These calculated values have been blurred a little, so none is exact.

In approximate hybrid DFT (HSE06), the association energy (energy cost of separating the pair) for neutral pair from neutral constituents associated with the complex formed by a Ga antisite on the Zn site and interstitial O (Ga_{Zn}–Oᵢ) in IGZO (#10, ordered alloy structure) is about 0.0 eV.
The approximate hybrid DFT (HSE06) value of the association energy (energy cost of separating the pair) for neutral pair from neutral constituents for the complex formed by In incorporated on the Ga sublattice and P incorporated on the N sublattice (In_{Ga}–P_{N}) in wurtzite gallium(III) nitride is about -0.1 eV.
Modelling Si on In's site next to Si on In's site in zinc-blende InP (F-43m) with approximate hybrid DFT (HSE06), one finds that the association energy (energy cost of separating the pair) for neutral pair from neutral constituents is -0.2 eV.
[approximate hybrid DFT (HSE06)] The association energy (energy cost of separating the pair) for neutral pair from neutral constituents for the complex formed by Sn incorporated on the Ga sublattice and W incorporated on the In sublattice (Sn_{Ga}–W_{In}) in IGZO (#10, ordered alloy structure) (remark: Sn_Ga–W_In(+2) can rearrange into a lower defect) is about -0.04 eV.
In the approximate hybrid DFT (HSE06) description of the complex formed by K incorporated on the Sn sublattice and an O monovacancy (K_{Sn}–V_{O}) in alpha-stannous oxide (#129), the association energy (energy cost of separating the pair) for neutral pair from neutral constituents is 0.5 eV.
